ML-r2SCAN+rVV10 with HSE06 band edges gives cubic LaRu2(100) on top of orthorhombic ScAlN2(010) [wurtzite (10-10)] (remark: this method failed a lab check) a φBn of 2.07 eV.
ML-r2SCAN+rVV10 with HSE06 band edges gives Pm-3m MgPd(100) on I4/mmm Ca4Sb2O(001) (remark: this method failed a lab check) a φBn of 0.49 eV.
ML-r2SCAN+rVV10 with HSE06 band edges gives cubic YNi2(100) on top of cubic ZnSe(110) (remark: this method failed a lab check) a φBn of 0.66 eV.
ML-r2SCAN+rVV10 with HSE06 band edges gives tetragonal NbP(103) on top of monoclinic As2Se3(010) (remark: this method failed a lab check) a φBn of 1.09 eV.
ML-r2SCAN+rVV10 with HSE06 band edges predicts that hexagonal V2GaC(0001) on top of cubic Li2O(111), lattice match 2 (remark: this method failed a lab check) has a φBn of 3.90 eV.
ML-r2SCAN+rVV10 with HSE06 band edges predicts that P213 RhSi(100) on Cmce Bi2TeO6(110) (remark: this method failed a lab check) has a φBn of 0.16 eV.
ML-r2SCAN+rVV10 with HSE06 band edges predicts that cubic Au(110) on top of hexagonal LiNbO2(0001) (remark: this method failed a lab check) has a φBn of 2.24 eV.
ML-r2SCAN+rVV10 with HSE06 band edges gives orthorhombic PtGe2(010) on top of cubic TaRuSb(110), lattice match 2 (remark: this method failed a lab check) a φBn of 0.61 eV.
ML-r2SCAN+rVV10 with HSE06 band edges gives hexagonal Co(10-10) on top of rhombohedral GaF3(0001) (remark: this method failed a lab check) a φBn of 2.16 eV.
ML-r2SCAN+rVV10 with HSE06 band edges predicts that tetragonal NbIr(110) on top of orthorhombic BeAl2O4(010) (remark: this method failed a lab check) has a φBn of 3.55 eV.
ML-r2SCAN+rVV10 with HSE06 band edges predicts that tetragonal IrO2(100) on top of tetragonal MgF2(110) (remark: this method failed a lab check) has a φBn of 4.23 eV.
ML-r2SCAN+rVV10 with HSE06 band edges gives Im-3m Nb(100) on P4/nmm WO3(001) (remark: this method failed a lab check) a φBn of -0.93 eV.